Values estimated by a neural network (not first-principles results).

[ML-RPBE] MgRh2O4 (Fd-3m), (111) surface: adsorption energy of atomic nitrogen at the GGA-RPBE level = 0.7 eV
[an ML model of the study of adsorption in HSE06+D4 (starting from r2SCAN's structures)] Ta3V (R-3m), (01-18) surface: E_ads of CO (HSE06+D4) = -3.3 eV
[ML-r²SCAN] AgMn₇O₁₂ (C2/m), (001) surface plane: H₂O adsorption energy using the regularized-restored SCAN (r²SCAN) functional = -0.9 eV
[ML-RPBE] ZnNi₄Cr₃ (R3̄m), (011̄8) surface plane: adsorption energy of atomic oxygen at the GGA-RPBE level = -1.0 eV